# ML estimates for known or invented materials

With ML-r2SCAN+rVV10, we obtain for amorphous Si-Zr-P-B-O (cation ratio Si:Zr:P:B = 42:32:22:4) (remark: a learned potential made the glass) a ΔEf of -3.02 eV/atom.
With ML-r2SCAN+rVV10, we obtain for amorphous Al-doped HfO₂ (21 cation % Al) (remark: a learned potential made the glass) a ΔEf of -3.64 eV/atom.
Calculations on amorphous Zr-B-Ca-O (cation ratio Zr:B:Ca = 67:17:16) with ML-r2SCAN+rVV10 (remark: a learned potential made the glass) yield a ΔEf of -3.46 eV/atom.
Calculations on amorphous Y83Hf12Zr5 oxynitride with 44% N with ML-r2SCAN+rVV10 (remark: a learned potential made the glass) yield a ΔEf of -2.82 eV/atom.
Calculations on amorphous Si52La36Zr12 oxide with ML-r2SCAN+rVV10 (remark: a learned potential made the glass) yield a ΔEf of -3.38 eV/atom.
Calculations on amorphous titanium-niobium-boron-phosphorus (10 at.% Ti, 10 at.% Nb, 21 at.% B and 59 at.% P) with ML-DFT-r2SCAN (remark: a learned potential made the glass) yield a ΔEf of -0.32 eV/atom.
With ML-r2SCAN+rVV10, we obtain for amorphous Si₃₀.₃Al₇.₉B₃.₃O₂₀.₅N₃₈ (remark: a learned potential made the glass) a ΔEf of -1.68 eV/atom.
With ML-r2SCAN+rVV10, we obtain for amorphous Al62Hf19B14Zr5 oxide (remark: a learned potential made the glass) a ΔEf of -3.26 eV/atom.
With ML-r2SCAN+rVV10, we obtain for amorphous Si₂₅.₅Al₁₅O₃₁.₅N₂₈ (remark: a learned potential made the glass) a ΔEf of -2.08 eV/atom.
With ML-r2SCAN+rVV10, we obtain for amorphous Al₂₉.₁La₁₁.₉O₅₄.₃N₄.₇ (remark: a learned potential made the glass) a ΔEf of -3.22 eV/atom.
With ML-r2SCAN+rVV10, we obtain for amorphous Ca52As48 oxynitride with 18% N (remark: a learned potential made the glass) a ΔEf of -2.22 eV/atom.
Calculations on amorphous Ta70Si30 with ML-DFT-r2SCAN (remark: a learned potential made the glass) yield a ΔEf of -0.26 eV/atom.
Calculations on amorphous Sn-Zn-Ge-O (cation ratio Sn:Zn:Ge = 47:40:13) with ML-r2SCAN+rVV10 (remark: a learned potential made the glass) yield a ΔEf of -1.70 eV/atom.
Calculations on amorphous zirconium-strontium (82 at.% Zr and 18 at.% Sr) with ML-DFT-r2SCAN (remark: a learned potential made the glass) yield a ΔEf of 0.23 eV/atom.
With ML-DFT-r2SCAN, we obtain for amorphous cobalt-niobium-iron-boron (59 at.% Co, 17 at.% Nb, 13 at.% Fe and 11 at.% B) (remark: a learned potential made the glass) a ΔEf of 0.03 eV/atom.
Calculations on amorphous K-Si-Bi-Ti-O (cation ratio K:Si:Bi:Ti = 45:30:15:10) with ML-r2SCAN+rVV10 (remark: a learned potential made the glass) yield a ΔEf of -2.52 eV/atom.
With ML-DFT-r2SCAN, we obtain for amorphous iron-phosphorus-carbon (88 at.% Fe, 7 at.% P and 5 at.% C) (remark: a learned potential made the glass) a ΔEf of 0.08 eV/atom.
Calculations on amorphous Hf33S29Ga24Ge14 oxide with ML-r2SCAN+rVV10 (remark: a learned potential made the glass) yield a ΔEf of -2.54 eV/atom.
Calculations on amorphous P19Ge20Se61 with ML-r2SCAN+rVV10 (remark: a learned potential made the glass) yield a ΔEf of -0.10 eV/atom.
With ML-r2SCAN+rVV10, we obtain for amorphous Si-Ge-Ta-O (cation ratio Si:Ge:Ta = 53:30:17) (remark: a learned potential made the glass) a ΔEf of -2.60 eV/atom.
With ML-r2SCAN+rVV10, we obtain for amorphous IGTO (In:Ga:Sn = 78:16:6) (remark: a learned potential made the glass) a ΔEf of -1.81 eV/atom.
Calculations on amorphous Si₃₀.₆Y₈.₁O₃₆.₇N₂₄.₅ with ML-r2SCAN+rVV10 (remark: a learned potential made the glass) yield a ΔEf of -2.33 eV/atom.
With ML-r2SCAN+rVV10, we obtain for amorphous Zr-P-Al-O (cation ratio Zr:P:Al = 52:37:11) (remark: a learned potential made the glass) a ΔEf of -3.17 eV/atom.
Calculations on amorphous Ta73Fe27 with ML-DFT-r2SCAN (remark: a learned potential made the glass) yield a ΔEf of 0.17 eV/atom.
Calculations on amorphous Ti-Nb-Sc-Zr-O (cation ratio Ti:Nb:Sc:Zr = 54:35:6:5) with ML-r2SCAN+rVV10 (remark: a learned potential made the glass) yield a ΔEf of -3.17 eV/atom.
Calculations on amorphous Al₂₆.₅Ta₁₃O₃₆.₉N₂₃.₆ with ML-r2SCAN+rVV10 (remark: a learned potential made the glass) yield a ΔEf of -2.39 eV/atom.
Calculations on amorphous Y54S46 oxynitride with 43% N with ML-r2SCAN+rVV10 (remark: a learned potential made the glass) yield a ΔEf of -2.30 eV/atom.
With ML-r2SCAN+rVV10, we obtain for amorphous Si₃₇.₁Ti₄.₁O₁₁.₂N₄₇.₆ (remark: a learned potential made the glass) a ΔEf of -1.45 eV/atom.
With ML-r2SCAN+rVV10, we obtain for amorphous Zr-La-Al-O (cation ratio Zr:La:Al = 60:32:8) (remark: a learned potential made the glass) a ΔEf of -3.69 eV/atom.
With ML-r2SCAN+rVV10, we obtain for amorphous gallium-arsenic-tellurium-sulfur (8 at.% Ga, 42 at.% As, 15 at.% Te and 35 at.% S) (remark: a learned potential made the glass) a ΔEf of -0.11 eV/atom.
Calculations on amorphous Al-Pb-O (cation ratio Al:Pb = 71:29) with ML-r2SCAN+rVV10 (remark: a learned potential made the glass) yield a ΔEf of -2.71 eV/atom.
With ML-DFT-r2SCAN, we obtain for amorphous iron-tantalum-boron (74 at.% Fe, 6 at.% Ta and 20 at.% B) (remark: a learned potential made the glass) a ΔEf of 0.03 eV/atom.